Estimated by a model fitted to DFT

estimated HSE06 run on wurtzite GaN, complex of a Li interstitial and an O atom at an interstitial site finished: binding energy (Fermi level at mid-gap) = 0.55 eV
ML-estimated HSE06 run on 4H-carborundum, substitutional tin on the carbon site adjacent to substitutional vanadium on the silicon site finished: E_bind (Sn_{C}^{0} + vanadium_{Si}^{+1} → (Sn_{C}–vanadium_{Si})^{+1}, positive if bound) = 1.28 eV
surrogate HSE06 run on monoclinic HfO2, indium on the hafnium site next to a nitrogen atom at an interstitial site finished: equilibrium binding energy at the conduction band's bottom = -0.42 eV
estimated HSE06 run on α-quartz SiO2, Cd on Si's site next to Ga on Si's site finished: binding energy (positive if they attract) (Cd_Si(+1) + Ga_Si(0) → Cd_Si–Ga_Si(+1)) = 1.12 eV
surrogate HSE06 run on α-Al2O3, Cd on the Al sublattice adjacent to the Si-on-Al substitution finished: charge-neutral pair binding energy = 7.27 eV
ML-estimated HSE06 run on diamond cubic silicon (Fd-3m, cubic), pair made of substitutional Ag and vanadium in an interstitial position finished: binding energy (positive if they attract) (Ag_Si(-1) + vanadium_i(0) → Ag_Si–vanadium_i(-1)) = 1.91 eV